Estimated by a model fitted to DFT

monoclinic ZrO2, N on O's site next to interstitial O
functional: surrogate HSE06
remark: shallow levels aren't counted
+3/+2 level, VBM-referenced: 1.77 eV

bixbyite In2O3, Li-on-In substitution immediately neighbouring Ca occupying one In site
functional: ML-predicted HSE06
remark: shallow levels aren't counted
ε(+1/0) − E_V: 0.71 eV

anatase TiO2, Ga_Ti substitutional defect and Y substituting for Ti on neighbouring sites
functional: ML-predicted HSE06
remark: shallow levels aren't counted
transition level above valence band (+1/0): 0.73 eV

β-Ga2O3 (C2/m), interstitial Cl next to interstitial vanadium (V, which isn't a vacancy)
functional: ML-predicted DFT-HSE06
remark: shallow levels aren't counted
charge-state transition level (4+/3+) referenced to the VBM: 1.48 eV